Output of a DFT surrogate for possibly hypothetical materials

Q: What does ML-r2SCAN0 give for Cs3Sr2W2O8(SbO4) in No. 2?
A: The atomic volume is 20.4 Å³ per atom.

Task: estimate the ML-r²SCAN result for TaTiGaIr in P4mm.
Answer: interband imaginary permittivity ε″ at 0.5 eV 43.6

Task: estimate the ML-r²SCAN result for Y6Cu14Ag3Ge9Pd6 in No. 123.
Answer: interband imaginary permittivity ε″ at 1 eV 33.0

Task: estimate the ML-r2SCAN+rVV10 and HSE06 result for Ni(CH4N2S)2(SCN)2 in No. 2.
Answer: infrared intensity I_IR of the strongest IR-active phonon 3567 km/mol

Task: estimate the ML-r²SCAN result for TiRhPtCu in No. 216.
Answer: atomic volume 13.8 Å³ per atom

Q: What does ML-r²SCAN give for La2IrPt3Ga4 in P-4m2?
A: The negative ratio of transverse to axial strain is 0.372.

Q: What does ML-r2SCAN shifted to the HSE06 gap give for La2(CN2)3 in No. 167?
A: The E_onset (direct absorption, α = 1/μm) is 5.11 eV.

Task: estimate the ML-r2SCAN+rVV10 result for Y6Zn2Sn3Te13Pt3Au3 in No. 71.
Answer: fraction of daylight transmitted by a 10-nm-thick film 31.1 %

Task: estimate the ML-r²SCAN result for Ga5P3Se2Te in No. 25 (temperature: 300 K).
Answer: phonon thermal conductivity parallel to c 8.2 W m-1 K-1

Q: What does ML-r²SCAN give for melt-quenched amorphous Fe0.75Si0.09B0.16 (remark: a learned potential made the glass)?
A: The mean coordination is 12.2.

Task: estimate the ML-r²SCAN result for Co4Ni5 in C2/m.
Answer: maximum magnetic moment on an individual atom 2.01 μB

Q: What does ML-r²SCAN give for YLa3Al8 in R3m?
A: The fraction of daylight transmitted by a 10-nm-thick film is 16.0 %.